Within ML-r2SCAN+rVV10, MgScInCl6 (space group I4mm) is found to have an electron band mass of 3.5 m0. Within ML-r²SCAN, La3CuO2S3 (space group Pnma) is found to have an electron band mass of 1.09 m0. Within ML-r2SCAN+rVV10, calcium magnesium iodide (CaMg3I8) (space group R-3m, rhombohedral) is found to have an electron band mass of 0.57 m0. Within ML-r2SCAN+rVV10, Cs2VCuSnCl10 (space group C2/c, monoclinic) is found to have an electron band mass of 6.0 m0. Within ML-r2SCAN+U+rVV10, Tl2MoI2Cl4 (space group C2/m, monoclinic) is found to have an electron band mass of 1.88 m0. magnesium indium aluminum selenide (MgInAlSe4) (space group P4/nbm, tetragonal) was studied in ML-r2SCAN+rVV10, where its electron band mass equals 0.251 m0. Within ML-r2SCAN+rVV10, cesium rubidium indium bromide (CsRbIn2Br8) (space group I-4, tetragonal) is found to have an electron band mass of 0.53 m0. Y2CuInS4 (space group Cmcm) was studied in ML-r²SCAN, where its electron band mass equals 0.70 m0.